Predictions of a model fitted to DFT for materials that may not exist

W4AlC3 (P63/mmc) by ML-r²SCAN -> K_0 306 GPa
Pd3RuGa2 (P4/mmm) by ML-r²SCAN -> K_0 189 GPa